Surrogate-model predictions

* monoclinic HfO2, La replacing a Hf atom paired with an extra, interstitial N atom: estimated HSE06 (remark: shallow levels aren't counted) transition level above valence band (+3/+2) 0.31 eV
* silicon, nearest-neighbour configuration of one N atom in place of a host Si atom and a single Fe interstitial: estimated HSE06 (remark: shallow levels aren't counted) 0/-1 charge-state transition energy above the VBM 1.1 eV
* corundum (Al2O3), P_O-Sb_Al pair: estimated HSE06 (remark: shallow levels aren't counted) transition level above valence band (+3/+2) 1.73 eV
* α-quartz SiO2, complex of As on the Si site and a Cu interstitial: ML-estimated HSE06 (remark: shallow levels aren't counted) ε(+3/+2) − E_V 0.39 eV
* monoclinic ZrO2, Zr monovacancy next to Ca at a site normally held by Zr: estimated HSE06 (remark: shallow levels aren't counted) (-4/-6) level measured from the valence band maximum 2.67 eV
* wurtzite AlN [P63mc], As_N-Be_Al complex: surrogate HSE06 (remark: shallow levels aren't counted) +1/0 level relative to the VBM 1.56 eV
* wurtzite GaN, C on Ga's site next to La on Ga's site: ML-predicted HSE06 (remark: shallow levels aren't counted) CBM-referenced depth of ε(+2/+1) 2.87 eV
* 4H-SiC, Si on C's site next to Sn on C's site: ML-predicted HSE06 (remark: shallow levels aren't counted) position of the +2/+1 level above the VBM 0.8 eV
* ZB GaAs, complex of substitutional O on the As sublattice and a P_Ga substitution: ML-estimated HSE06 binding energy (positive if they attract) (O_As(+1) + P_Ga(0) → O_As–P_Ga(+1)) 1.79 eV
* ordered crystalline InGaZnO4, vanadium diffusing interstitially, q=+5: ML-estimated r2SCAN meta-GGA migration barrier 1.57 eV
* rutile GeO2, Li substituting for Ge paired with N in place of one O atom: estimated HSE06 (remark: shallow levels aren't counted) location of ε(+4/+2) above the valence band edge 0.7 eV
* SiGe [F-43m], mobile interstitial Zr, q = +2, ordered zinc-blende: ML-predicted r2SCAN energy barrier for diffusion (excluding formation) 1.83 eV